# Neural-network predictions

Formula; Functional; Remark; Electron Schottky barrier [eV]
cubic ZrRu (110) contact to monoclinic Cu2SnS3 (010); ML-r2SCAN+rVV10 with HSE06 band edges; this method failed a lab check; -0.20
fcc Pt (111) contact to chalcopyrite AgGaTe2 (110), coincidence cell 2; ML-r2SCAN+rVV10 with HSE06 band edges; this method failed a lab check; 0.34
fcc Ni (100) contact to orthorhombic CaTiO3 (010); ML-r2SCAN+rVV10 with HSE06 band edges; this method failed a lab check; 0.59
hexagonal Cd (10-10) contact to InSe (0001) (P-6m2); ML-r2SCAN+rVV10 with HSE06 band edges; this method failed a lab check; -0.33